| Crystal | Symmetry | Case | Theory | Result |
|---|---|---|---|---|
| tetragonal Ac2Sc2Ta3Nb3N8 | No. 131 | (112)-oriented surface | ML-r²SCAN | surface energy 1.8 J/m2 |
| Tl2CdGeS6 | C2/m | - | ML-r²SCAN | hole mass 1.1 m_e |
| Sr3BiN(110) deposited on InP(111)A, lattice match 2 | - | - | ML-r²SCAN+rVV10 with HSE06 band edges | valence offset (film less substrate) 0.9 eV |
| trigonal Pr2WO6 | No. 150 | - | ML-r²SCAN | hole mass 7 m_e |